crystal; space group; theory; mean electron effective mass [m_e]
H3Se2(CSe3)2; P21/c; ML-r2SCAN; 1.19
CdTi2O5; Cmcm; ML-r2SCAN; 2.36
Hf7ZrAl4O22; P-1; ML-r2SCAN; 3.3
BaMg2N2; I4/mmm; ML-r2SCAN; 0.48
Nb3AgS3I2Br9; C2/c; ML-r2SCAN+rVV10; 9.3
Sm3CoGaS7; P63; ML-r2SCAN+rVV10; 8.2
Ca3Ge2P4; P21/c; ML-r2SCAN; 0.57
Li2CaTiO4; Pnma; ML-r2SCAN; 3.5
SrPa2As2O9; I4/mmm; ML-r2SCAN, without spin-orbit coupling, over all directions; 14.2
TlGd(TaO4)2; I-4m2; ML-r2SCAN; 0.52
Cs2ZnSn; P2/m; ML-r2SCAN; 0.72
Na3Te2I; P63/mmc; ML-r2SCAN+rVV10; 0.35
K2TiI4Cl2; C2/m; ML-r2SCAN+rVV10; 2.33
TlAgAcBr6; C2; ML-r2SCAN+rVV10; 9.0
AgIn5Se8; C2; ML-r2SCAN+rVV10; 0.131
Rb2Ce(BO3)2; R-3m; ML-r2SCAN; 23.7
HfTaN3; Ibca; ML-r2SCAN; 0.50
K2LiGa3F12; R-3m; ML-r2SCAN; 0.60
Ba25GeTe19O5; P42/nbc; ML-r2SCAN; 0.96
Nd4SiO8; Pnma; ML-r2SCAN; 1.22
V2Hg2TeO9; C2/m; ML-r2SCAN; 1.86
Ca2NdNbO6; Pc; ML-r2SCAN; 2.44
Sr2MnGaS5; Cmc21; ML-r2SCAN; 1.43
Ba4Sn2Te5Se3; P1; ML-r2SCAN+rVV10; 0.63